Learned estimates of DFT results for known or invented materials

With ML-HSE06 with spin-orbit coupling where it matters, averaged at 300 K, over all directions, we obtain for monoclinic ordered ZnTe0.8S0.2 (P2, no. 3) (carriers: both) a direction-averaged hole mass from HSE06 of 0.47 m0.

With ML-r²SCAN+rVV10, we obtain for H26C15Br6N21O8 (P21/c) an effective mass of holes of 8.3 m0.

Calculations on tetragonal AlO5W (P-421m, no. 113) with ML-r²SCAN+rVV10 yield an effective mass of holes of 2.69 m0.

Calculations on tetragonal BiClO2Pb (P4/mmm, no. 123) with ML-r2SCAN meta-GGA yield an effective mass of holes of 0.94 m0.

With ML-r2SCAN meta-GGA, we obtain for Ba2InNpS6 (P21/c) an effective mass of holes of 4.4 m0.

Calculations on orthorhombic AsCa4O10Sr3 (Imm2, no. 44) with ML-r2SCAN meta-GGA yield an effective mass of holes of 4.6 m0.

With ML-r2SCAN meta-GGA, we obtain for hexagonal lutetium borate (LuBO3) (P-62c, no. 190) an effective mass of holes of 2.23 m0.

Calculations on C38H32Cl4Cr2 (P-1) with ML-r²SCAN+rVV10 yield an effective mass of holes of 29.8 m0.